Q: What does ML-r²SCAN give for the (01-18) Ge31As12 surface [R32]?
A: The surface energy σ is 0.85 J m⁻².

Q: What does ML-r²SCAN give for a (2-1-11) slab of K24Ti8PdAu3 intermetallic [P-31m]?
A: The surface energy σ is 0.17 J m⁻².

Task: estimate the ML-r²SCAN result for a (100) slab of thorium scandium molybdenum nitride Th2Sc19MoN22 [I4mm].
Answer: surface energy σ 1.21 J m⁻²

Q: What does ML-r²SCAN give for a (001) slab of cobalt silver germanide Co7Ag7Ge2 [Cm]?
A: The surface energy σ is 0.82 J m⁻².

Q: What does ML-r²SCAN give for the (001) LaMg5Sb9Se9S11 surface [Cm]?
A: The surface energy σ is 0.13 J m⁻².

Task: estimate the ML-r²SCAN result for the (001) surface of CsLaGeO4 [Pm].
Answer: surface energy σ 0.31 J m⁻²

Q: What does ML-r²SCAN give for the (103) surface of PrCo2Si2 [I4/mmm]?
A: The surface energy σ is 1.58 J m⁻².

Q: What does ML-r²SCAN+rVV10 give for a (0001) slab of lithium thallium platinum fluoride LiTlPtF6 [P-31c]?
A: The surface energy σ is 0.20 J m⁻².

Task: estimate the ML-r²SCAN result for the (10-11) Ba2H2S surface [P-3m1].
Answer: surface energy σ 0.38 J m⁻²

Task: estimate the ML-r²SCAN result for the (100) Lu2Si4CN6 surface [P21/c].
Answer: surface energy σ 2.09 J m⁻²

Task: estimate the ML-r²SCAN result for a (301) slab of magnesium indium tin arsenide Mg8InSn7As16 [I-4].
Answer: surface energy σ 0.66 J m⁻²

Task: estimate the ML-r²SCAN result for a (010) slab of NiNbPd2 intermetallic [Immm].
Answer: surface energy σ 2.15 J m⁻²

Q: What does ML-r²SCAN give for a (010) slab of barium copper fluoride BaCu2F8 [C2]?
A: The surface energy σ is 0.24 J m⁻².

Task: estimate the ML-r²SCAN result for a (100) slab of magnesium manganese iron nitride Mg2MnFeN4 [I-4].
Answer: surface energy σ 1.69 J m⁻²

Task: estimate the ML-r²SCAN result for a (110) slab of Hf2Ni7 intermetallic [C2/m].
Answer: surface energy σ 2.49 J m⁻²

Q: What does ML-r²SCAN give for a (100) slab of LaSc intermetallic [Pmma]?
A: The surface energy σ is 0.91 J m⁻².